Estimated by a model fitted to DFT

Calculations on the Ge_Ce-Sn_Ce complex in cubic CeO2 with ML-predicted HSE06 (remark: shallow levels aren't counted) yield a location of ε(+1/0) above the valence band edge of 0.73 eV.

With surrogate HSE06, we obtain for Ag on Si's site next to Bi on Si's site in diamond cubic Si in Fd-3m a binding energy (positive if they attract) (Ag_Si(-1) + Bi_Si(+1) → Ag_Si–Bi_Si(0)) of 0.84 eV.

Calculations on Ta on interstitial sites, q = +5 in hexagonal La2O3 with ML-predicted HSE06 yield a migration enthalpy of 1.76 eV.

With surrogate HSE06, we obtain for the first-neighbour pair formed by substitutional Bi on the C site and Si at a site normally held by C in 4H-SiC in P63mc (remark: shallow levels aren't counted) a transition level above valence band (+2/+1) of 0.47 eV.

Calculations on an extra C atom between lattice sites directly beside the Al-on-Cd substitution in zinc-blende CdTe in F-43m with ML-predicted HSE06 (remark: shallow levels aren't counted) yield a transition level for +3/+1 relative to the VBM of 0.05 eV.

With estimated r2SCAN, we obtain for vacancy-mediated S diffusion in Si2N2O in Cmc21 (orthorhombic, on N's site, paired with a vacancy of N, charge 0) a rate-limiting migration barrier of 4.58 eV.

Calculations on Mg on Ga's site next to interstitial Cl in zinc-blende GaP in F-43m with estimated HSE06 yield a binding energy of the pair in charge state -2 of 0.05 eV.

With ML-estimated HSE06, we obtain for the V_Ge-K_i pair in germanium a complex binding energy with E_F at mid-gap of 1.19 eV.

With estimated r2SCAN, we obtain for interstitial He diffusion in TiN in Fm-3m (rock-salt) a rate-limiting migration barrier of 0.68 eV.

With ML-predicted HSE06, we obtain for Pd_i in the 0 charge state in HfO2 (polar orthorhombic) a hopping barrier for long-range diffusion of 1.11 eV.

With ML-HSE06, we obtain for Sc on Y's site next to Sn on Y's site in cubic Y2O3 in Ia-3 (remark: shallow levels aren't counted) a transition level below conduction band (+1/-1) of 1.7 eV.

Calculations on Sb(i)(+3) in AlN in P63mc (wurtzite) with estimated r2SCAN yield a migration barrier of 2.11 eV.

With ML-estimated HSE06, we obtain for a complex of As at a C site and a Be_i interstitial in diamond (remark: shallow levels aren't counted) a +1/0 thermodynamic level below the CBM of 0.92 eV.

Calculations on vacancy-assisted Zr on Zn sites (with V_Zn) in charge state 0 in wurtzite ZnO with surrogate r2SCAN yield an energy barrier for diffusion (excluding formation) of 1.47 eV.

Calculations on the Ge_Hf-Zn_Zr complex in Hf0.5Zr0.5O2 in hafnia's polar orthorhombic form, with Hf and Zr in alternate (001) planes with ML-predicted HSE06 yield a fixed-charge binding energy for Ge_Hf(+1) + Zn_Zr(0) → Ge_Hf–Zn_Zr(+1) of 0.67 eV.

Calculations on Cu on Ga's site next to Sr on Ga's site in wurtzite GaN in P63mc with estimated HSE06 yield a binding energy for all-neutral constituents of 0.87 eV.

With estimated HSE06, we obtain for the 1NN complex of a vacancy left by a missing O atom with a single Li interstitial in rutile GeO2 in P42/mnm an association energy for v_O(+2) + Li_i(+1) → v_O–Li_i(+3) of -0.53 eV.

With ML-predicted HSE06, we obtain for Mg on Ga's site next to Sn on Zn's site in crystalline InGaZnO4, with Ga and Zn ordered in rows a binding energy, neutral complex from neutral partners of 3.32 eV.

Calculations on Be on Al's site next to Zr on Al's site in α-Al2O3 with ML-HSE06 (remark: shallow levels aren't counted) yield a 0/-1 level below the conduction band minimum of 1.53 eV.

With ML-estimated HSE06, we obtain for the La-on-Sn substitution immediately neighbouring substitutional Sb on the Sn site in rutile SnO2 (remark: shallow levels aren't counted) a location of ε(+2/+1) above the valence band edge of 0.02 eV.

With estimated HSE06, we obtain for a nearest-neighbor pair of a lithium interstitial and a carbon atom occupying a silicon site in alpha-quartz SiO2 in P3221 a binding energy (Fermi level at the conduction band's bottom) of 2.07 eV.

With ML-estimated HSE06, we obtain for substitutional Ni on the Ti sublattice paired with a Sc atom occupying a Ti site in tetragonal SrTiO3 in I4/mcm (remark: shallow levels aren't counted) a -1/-2 transition level relative to the CBM (downward) of 2.38 eV.

Calculations on Se at a site normally held by O and Li at a site normally held by Be side by side in wurtzite BeO with ML-estimated HSE06 (remark: shallow levels aren't counted) yield a E(+2/+1) − E_VBM of 0.63 eV.

Calculations on the -2 state of interstitial S in CaF2 in Fm-3m (fluorite-type) with ML-predicted r2SCAN yield a hopping barrier for long-range diffusion of 1.59 eV.